Values estimated by a neural network for possibly hypothetical materials (not simulated directly):

[ML-r2SCAN+U and HSE06] MnGeIr2F12 (space group R-3): ion-clamped dielectric constant = 2.7
[ML-r2SCAN+rVV10 with HSE06 band edges] K₂AgSb (space group No. 63), point defect Cu_Sb, in the growth that favours it most (remark: further charges may be stable): midgap formation energy = 1.7 eV